{"compound": "tetragonal BaIn2PdSn", "space_group": "I4mm, tetragonal", "method": "ML-r2SCAN meta-GGA", "modulus of hydrostatic compression [GPa]": 56}
{"compound": "Sc5Co4Au", "space_group": "Pbca", "method": "ML-r2SCAN meta-GGA", "modulus of hydrostatic compression [GPa]": 101}
{"compound": "cubic CClNi3", "space_group": "Pm-3m, cubic", "method": "ML-r2SCAN meta-GGA", "modulus of hydrostatic compression [GPa]": 119}
{"compound": "rhombohedral AsFIrSr", "space_group": "R32, rhombohedral", "method": "ML-r2SCAN meta-GGA", "modulus of hydrostatic compression [GPa]": 88}